Surrogate-model predictions

HfZrO4 (Pc), complex of lanthanum substituting for zirconium and sodium substituting for hafnium, compositionally ordered alloy / ML-estimated HSE06 (remark: shallow levels aren't counted) / (2-/1-) thermodynamic transition level above the valence band edge 1.29 eV
o-HfO2 (Pca2_1), complex of lanthanum substituting for hafnium and phosphorus substituting for hafnium / estimated HSE06 (remark: shallow levels aren't counted) / (1+/2+) thermodynamic transition level above the valence band edge 0.55 eV
quartz (SiO2) (P3_221), complex of niobium substituting for silicon and copper in an interstitial position / ML-HSE06 (remark: shallow levels aren't counted) / (0/1+) thermodynamic transition level above the valence band edge 4.39 eV
θ-Al2O3 (C2/m), Mg on Al's site next to Mg on Al's site / ML-predicted HSE06 (remark: shallow levels aren't counted) / (1-/0) thermodynamic transition level above the valence band edge 0.74 eV
monoclinic ZrO2 (P2_1/c), complex of carbon substituting for oxygen and lithium substituting for zirconium / estimated HSE06 (remark: shallow levels aren't counted) / (3-/2-) thermodynamic transition level above the valence band edge 3.98 eV
2H-MoS2 (P6_3/mmc), complex of germanium substituting for molybdenum and germanium substituting for molybdenum / surrogate HSE06 (remark: shallow levels aren't counted) / (2-/1-) thermodynamic transition level above the valence band edge 0.53 eV
GaN, complex of lithium substituting for gallium and yttrium substituting for gallium / ML-HSE06 (remark: shallow levels aren't counted) / (1-/0) thermodynamic transition level above the valence band edge 0.7 eV
AlN, complex of niobium substituting for aluminum and oxygen substituting for nitrogen / ML-estimated HSE06 (remark: shallow levels aren't counted) / (1+/2+) thermodynamic transition level above the valence band edge 2.89 eV
rutile GeO2 (P4_2/mnm), complex of silver substituting for germanium and indium substituting for germanium / ML-estimated HSE06 (remark: shallow levels aren't counted) / (2-/1-) thermodynamic transition level above the valence band edge 1.34 eV
bixbyite In2O3 (Ia-3), complex of an oxygen-site vacancy and sodium in an interstitial position / ML-predicted HSE06 (remark: shallow levels aren't counted) / (2+/3+) thermodynamic transition level above the valence band edge 2.23 eV